ML-r²SCAN+rVV10 predicts that amorphous Si54Y46 oxynitride with 50% N (remark: a learned potential made the glass) has a formation energy per atom of -2.42 eV per atom.
ML-r2SCAN gives Bi1 O3 Pb1 in R-3 a formation energy of -1.08 eV per atom.
ML-HSE06 predicts that Ag6 Br8 Cu1 in I4/mmm has an estimated E_g of 0.17 eV.
ML-r2SCAN gives Ba1 C6 F1 in P63/mmc (remark: without LO-TO splitting) a highest phonon wavenumber at q = 0 (without LO–TO splitting) of 1346 cm⁻¹.